Output of a DFT surrogate (not calculations)

| Compound | Symmetry | Case | Method | Result |
|---|---|---|---|---|
| CaTi2CP2 | P-3m1, no. 164 | - | ML-r2SCAN meta-GGA | heat of formation -1.02 eV/atom |
| LiMn2Bi | Fm-3m | (331) surface | ML-r2SCAN meta-GGA | specific surface energy 0.53 J/m² |
| BaY7MgAl3Au12 | Imma, no. 74 | - | ML-r2SCAN meta-GGA | heat of formation -0.83 eV/atom |
| InGa3N4(010) [wurtzite (11-20)] with a PbClF(001) overlayer | - | - | ML-r2SCAN+rVV10 with HSE06 band edges | valence band offset ΔEv (positive if lower in InGa3N4) -1.54 eV |